Neural-network predictions for materials that may not exist:

Task: estimate the ML model of the study of adsorption in HSE06+D4 (starting from r²SCAN+rVV10's structures) result for a (101)-oriented surface of Na3AlTe3 (Pnma).
Answer: HSE06+D4 adsorption energy of oxygen 0.84 eV

Q: What does ML-RPBE give for a (112)-oriented surface of TlLiHfS3 (Cmcm)?
A: The ΔE_O (RPBE) is 1.07 eV.